Machine-learning estimates (not simulated directly).

ML-r²SCAN run on orthorhombic Nb2Co2Cu in Immm finished: interband ε2 (1 eV) = 42.8
ML-r²SCAN run on monoclinic Zn5Sn in C2/m finished: interband ε2 (1 eV) = 45.6
ML-r²SCAN run on tetragonal ScPd6Sn in P4/mmm finished: interband ε2 (1 eV) = 32.8
ML-r²SCAN run on HfGa2Al in I4/mmm finished: interband ε2 (1 eV) = 18.2
ML-r²SCAN run on tetragonal AgAuGa4 in P4/mmm finished: interband ε2 (1 eV) = 30.2
ML-r²SCAN run on tetragonal Ti4Mg3In in I4/mmm finished: interband ε2 (1 eV) = 34.7
ML-r²SCAN run on Y2Ir4Ge3Si in P-4m2 finished: interband ε2 (1 eV) = 32.1
ML-r²SCAN run on LaGa3 in Pm-3m finished: interband ε2 (1 eV) = 39.2
ML-r²SCAN run on Y8Mo3PtAu4 in R-3m finished: interband ε2 (1 eV) = 35.6
ML-r²SCAN run on cubic Pr6Pd13Cd4 in Im-3m finished: interband ε2 (1 eV) = 36.0
ML-r²SCAN run on tetragonal TcCoRu2C in P4/mmm finished: interband ε2 (1 eV) = 59
ML-r²SCAN run on La4Ti42Ga9P15 in Amm2 finished: interband ε2 (1 eV) = 35.7
ML-r²SCAN run on tetragonal Sr2YZn7Cr10 in P4/mmm finished: interband ε2 (1 eV) = 26.4
ML-r²SCAN run on SrRh6SiAs3 in P-6m2 finished: interband ε2 (1 eV) = 27.5
ML-r²SCAN run on cubic ScZn11NiAu3 in P-43n finished: interband ε2 (1 eV) = 48.0
ML-r²SCAN run on Zr4FeSi4 in I4/m finished: interband ε2 (1 eV) = 33.4
ML-r²SCAN run on rhombohedral YZrMg in R-3 finished: interband ε2 (1 eV) = 42.4
ML-r²SCAN run on tetragonal AgGa4P2 in I-4m2 finished: interband ε2 (1 eV) = 15.7
ML-r2SCAN+rVV10 run on monoclinic AgPtSe4 in C2/m finished: interband ε2 (1 eV) = 34.2
ML-r²SCAN run on Mg2CuSc6 in C2/m finished: interband ε2 (1 eV) = 35.6
ML-r²SCAN run on hexagonal Ti4CuGaC2 in P-6m2 finished: interband ε2 (1 eV) = 32.9
ML-r²SCAN run on tetragonal NbAuIn2 in P4/mmm finished: interband ε2 (1 eV) = 14.4
ML-r²SCAN run on triclinic Ca9In4IrPd in P-1 finished: interband ε2 (1 eV) = 33.0
ML-r²SCAN run on tetragonal CaYCo4Ge4 in P4/mmm finished: interband ε2 (1 eV) = 26.5